Output of a DFT surrogate

Task: estimate the ML-r2SCAN+rVV10 result for monoclinic Li2SeO4 (lithium selenate) [P21/c, monoclinic].
Answer: formation energy -1.56 eV per atom

Task: estimate the ML-r2SCAN, quasi-harmonic to first order result for orthorhombic PuLiAl2 [Cmcm, orthorhombic].
Answer: mean linear thermal expansion at 300 K by r2SCAN 16.8 10⁻⁶/K

Q: What does ML-r2SCAN+rVV10 with HSE06 band edges give for anti-ThCr2Si2-type La2BiO2(103) on top of cubic Li3Sb(110), fit 3 (remark: this method failed a lab check)?
A: The electron barrier is 0.71 eV.

Task: estimate the ML-r2SCAN, quasi-harmonic to first order result for hexagonal RhPd4ZnI [P63/mmc, hexagonal].
Answer: mean linear thermal expansion at 300 K by r2SCAN 15.2 10⁻⁶/K

Q: What does ML-r²SCAN give for hexagonal TaScC [P63/mmc, hexagonal]?
A: The shear modulus is 85 GPa.

Task: estimate the ML-r2SCAN with HSE06 band edges result for the point defect Na_i in hexagonal YF3 (yttrium(III) fluoride) [P63/m, hexagonal] (under the most favorable growth conditions for the defect) (remark: further charges may be stable).
Answer: formation energy with Fermi level in mid gap -1.71 eV

Q: What does ML-r2SCAN+rVV10 give for amorphous Ti56Hf23Zr17Si4 oxide (remark: a learned potential made the glass)?
A: The Young's modulus is 130 GPa.

Q: What does ML-r2SCAN+rVV10 give for the rhombohedral ZnYAsTe(11-20) surface [R3m, rhombohedral]?
A: The ionization potential is 4.74 eV.

Q: What does ML-r2SCAN+rVV10 give for monoclinic C44H32O2P2 [C2, monoclinic]?
A: The formation energy is 0.00 eV per atom.

Task: estimate the ML-r2SCAN+rVV10 result for AgAu31S16 [R-3m].
Answer: bulk modulus 50.6 GPa

Task: estimate the ML model of a learned potential result for Ta0.38Si0.36La0.26O1.03N0.687 glass.
Answer: density 6.06 g/cm³

Task: estimate the ML-r2SCAN with HSE06's shift result for Ti17Sb30Se27S26 glass (remark: a learned potential made the glass; this method failed a lab check).
Answer: predicted Tauc gap 1.26 eV

Q: What does ML-r²SCAN give for the neutral point defect V_S in orthorhombic Na2SF4 [Fddd, orthorhombic] (in the sulfur-rich limit)?
A: The formation energy is 1.12 eV.

Q: What does ML-r2SCAN+rVV10 give for trigonal Ca5As4Se [P3, trigonal]?
A: The formation energy is -1.48 eV per atom.

Q: What does ML-r²SCAN give for Na4Ca4Nb4Si3SeS8 [R-3m]?
A: The bulk modulus is 68 GPa.

Q: What does an ML model of a dielectric-dependent hybrid + SOC give for the Pb0.5Ba0.5TiO3/NaSbO3 heterojunction, pseudomorphic on SrTiO3(001) (remark: this method failed a lab check)?
A: The hole barrier from the first layer into the second is 1.85 eV.

Task: estimate the ML-r²SCAN result for Ca8Nb6SiO25 [Pn-3m].
Answer: static dielectric constant 75

Task: estimate the ML-HSE06 + SOC result for the Ga0.8125In0.1875As/Al0.375Ga0.625As0.75P0.25 heterojunction, pseudomorphic on GaAs(001) (remark: this method failed a lab check).
Answer: electron barrier from the first layer into the second 0.50 eV

Task: estimate the ML-r²SCAN result for tetragonal Al8Cr4CoIr6 [P4/mmm, tetragonal].
Answer: bulk modulus 198 GPa

Q: What does ML-r2SCAN with HSE06 band edges give for the point defect O_S in hexagonal La3CuSiS7 [P63, hexagonal] (under the most favorable growth conditions for the defect) (remark: further charges may be stable)?
A: The formation energy with Fermi level in mid gap is 1.02 eV.

Q: What does an ML model of a learned potential give for amorphous As27Te10Si9Se37S17?
A: The density is 3.77 g/cm³.

Q: What does ML-r²SCAN give for tetragonal Ti3Cu2Ni2Rh3 [P4/mbm, tetragonal]?
A: The formation energy is -0.54 eV per atom.

Task: estimate the ML-r²SCAN result for the (221) surface of Mn3Pd5 [Cmmm].
Answer: surface energy 1.58 J/m²

Task: estimate the ML-HSE result for the point defect La_Sr in orthorhombic Ba3Sr4O7 [Immm, orthorhombic] (remark: further charges may be stable).
Answer: transition level above valence band (+1/0) 3.90 eV